Estimated by a model fitted to DFT

cubic BaSnO3 (100)/cubic SrO (100) stack by ML-estimated r²SCAN+rVV10 => work of separation 1.23 J/m²
Pnma Nb2C(100) on Cmcm Nb2B3(010) by ML-estimated r²SCAN+rVV10 => work of separation 4.63 J/m²
Pm-3m BaZrO3(110) on P4mm PbTiO3(210) by ML-estimated r²SCAN+rVV10 => work of separation 2.03 J/m²
orthorhombic TaNi3 (010)/cubic GaSb (110) stack by ML-estimated r²SCAN+rVV10 (remark: this method failed a lab check: work of separation) => work of separation 2.94 J/m²
cubic V (111)/tetragonal Ba2HfS4 (001) stack by ML-estimated r²SCAN+rVV10 (remark: this method failed a lab check: work of separation) => work of separation 1.73 J/m²
hexagonal Ti (10-10)/cubic Rh (111) stack by ML-estimated r²SCAN+rVV10 => work of separation 5.88 J/m²
trigonal Ag2F (10-10)/tetragonal Ba2Nb5O9 (001) stack by ML-estimated r²SCAN+rVV10 => work of separation 2.04 J/m²
cubic YPd3 (110)/hexagonal InN (11-20) stack by ML-estimated r²SCAN+rVV10 (remark: this method failed a lab check: work of separation) => work of separation 2.25 J/m²
hexagonal Ta2AlC (0001)/cubic Yb (100) stack by ML-estimated r²SCAN+rVV10 => work of separation 2.76 J/m²